crystal & symmetry & functional & result \\
\hline
CuFe2GeSe4 & I-42m & ML-r²SCAN+rVV10 & ε″ (interband, 1.25 eV) 8.7 \\
HgSiSe3 & Pnma & ML-r2SCAN & estimated minimum direct band gap 1.57 eV \\
InP0.4375Sb0.5625/Al0.1875Ga0.8125Sb heterostructure, strained to GaSb (110) & - & ML-HSE06 with spin–orbit coupling & estimated band gap of InP0.4375Sb0.5625 0.383 eV \\
SrCaCdAsP & Cmc2_1 & ML-r²SCAN+rVV10 and r²SCAN & hole polaron binding energy 22.9 meV \\
C4H10BClNi2O & P-1 & ML-r²SCAN+rVV10 shifted to the HSE06 gap & double refraction at long wavelengths 0.146 \\
Ba3As6O6N8 & P-3 & ML-r²SCAN shifted to the HSE06 gap with spin–orbit coupling & ordinary-ray index of refraction at a wavelength of 589 nm 2.09 \\
MgZrNi2Ge2 & R3m & ML-r²SCAN+rVV10 & Young's modulus (Y) 160 GPa \\
F2Hf6Al & C2/m & ML-r2SCAN & R(633 nm) 50.3 % \\
HgZn4S5 & P3m1 & ML-r2SCAN & conduction-band density-of-states effective mass 0.196 mₑ \\
Ag3BiS3 & C2/m & ML-r²SCAN+rVV10 shifted to the HSE06 gap & direct absorption onset at α = 10 μm⁻¹ 2.40 eV \\
ZrCoAg6Bi2Pd6 & P4/mmm & ML-r2SCAN & elastic stiffness C33 144 GPa \\
K2Ca2(SiO3)3 & R3 & ML-r2SCAN & largest shear piezoelectric modulus d 8.3 pC/N \\
ordered Na0.5Li0.5LaAsF & P4/nmm & ML-r2SCAN & Eg (r2SCAN, no SOC) 0.79 eV \\
CaPdO2 & Cm & ML-r2SCAN & hole polaron binding energy 122 meV \\
La4Sc3Al8Zn3Pd2 & P-4m2 & ML-r2SCAN & spin-orbit-corrected cohesive energy E_coh 4.01 eV/atom \\
LaSc2Au3 & P-3m1 & ML-r2SCAN & longitudinal elastic wave velocity (vl) 3.51 km/s \\